Properties predicted by machine learning for real and hypothetical materials (not calculations)

ML-DFT-r2SCAN run on OsMg [Pm3̄m], (110) surface finished: work function Φ = 4.2 eV
ML-DFT-r2SCAN run on KCr15S24 [P2], (021) surface finished: work function Φ = 5.0 eV
ML-r²SCAN+rVV10 run on Hf₄BN₃ [I4/mmm], (110) surface finished: work function Φ = 2.7 eV
ML-DFT-r2SCAN run on Y₅Ru₆ [Cmmm], (111) surface finished: work function Φ = 3.1 eV